Surrogate-model predictions

Within ML-predicted HSE06, a complex of an extra O atom between lattice sites and a single Cu atom replacing Ga at nearest-neighbour separation in beta-Ga2O3 (C2/m) (remark: shallow levels aren't counted) is found to have a position of the +2/+1 level above the VBM of 0.49 eV.
Within ML-predicted HSE06, a nearest-neighbor pair of a copper atom at an interstitial site and a vacancy on the carbon site in 3C-SiC (F-43m) (remark: shallow levels aren't counted) is found to have a +3/+2 charge-state transition energy above the VBM of 0.77 eV.